To the reader: each result here is what a machine-learned model estimates the named functional would give, not a calculation or measurement. Some random noise has been added.

The predicted segregation energy for the H_i defect at the interface of ScPt3 on Si(111) (remark: an idealized interface), using ML-estimated r2SCAN, is -1.1 eV.
Evaluating the capture energy (drop in energy on adding one neutral interstitial to the neutral cluster) for an extra Co atom between lattice sites held at a vacancy with two Te on neighbouring lattice sites in Si with ML-estimated HSE06 gives 2.7 eV.
With the ML-estimated r2SCAN+rVV10 functional, the work of separation for the Cu(111)/monoclinic tungsten trioxide-type WO3(010) interface with Cl impurities at 3.6e14 cm⁻² (remark: this method failed a lab check: a work of adhesion's change between two substrates) works out to about 0.46 J/m².
The ML-estimated HSE06 functional places the neutral complex binding energy for an interstitial B atom adjacent to Br on the Ge sublattice in SiGe (F-43m) at 3.59 eV.
The ML-estimated r2SCAN number for the segregation energy (energy change on moving the dopant from inside the semiconductor to its most stable interface site) of an interface between amorphous AlO1.29N0.14 and Si(001) containing substitutional Al (remark: an idealized interface; a learned potential made the glass) is -1.3 eV.
Estimated dopant segregation energy (positive if the dopant prefers the semiconductor interior to every interface site) for interstitial Co at the interface of Si(110) with an overlayer of Os (remark: an idealized interface) (ML-estimated r2SCAN): about -2.1 eV.
For Ge (Fd-3m) containing As substituting for Ge and an interstitial Cl atom as nearest neighbours, ML-estimated HSE06 gives the complex binding energy (sum of the two neutral formation energies minus that of the neutral pair) as 0.8 eV.
Question: For the 1NN complex of a single Ru atom replacing Mo with H occupying one Se site in monolayer MoSe2, what is the pair binding energy (energy of the isolated neutral defects minus that of the neutral pair) in ML-estimated HSE06? Answer: about 1.6 eV.
In ML-estimated HSE06, the neutral binding energy (referenced to the two isolated neutral defects, positive if pairing is favoured) associated with the Nb_Ge substitutional defect paired with the Cu interstitial at nearest-neighbour distance in SiGe (F-43m) is about 1.08 eV.
The binding energy (separated minus paired, all defects neutral) that ML-estimated HSE06 assigns to the first-neighbour pair formed by an interstitial Zn atom and substitutional Ta on the Y site in Y2O3 is 0.6 eV.
Within ML-estimated r2SCAN, the bulk-to-interface segregation energy for Ga on the Si sublattice at the buried interface of amorphous Hf0.5Zr0.5O1.45N0.36-covered Si(001) (remark: an idealized interface; a learned potential made the glass) comes to about 0.17 eV.
System: one Sc atom in an interstitial position at the junction of Sn and Si(111) (remark: an idealized interface); functional: ML-estimated r2SCAN; interface segregation energy: -2.0 eV.
In ML-estimated r2SCAN+rVV10, the relaxed separation work associated with a film of NiAl(110) on YOF(0001) (rhombohedral oxyfluoride structure) with Mn at a dose of 4.0e14 cm^-2 at the interface (remark: this method failed a lab check: a work of adhesion's change between two substrates) is 1.0 J/m2.
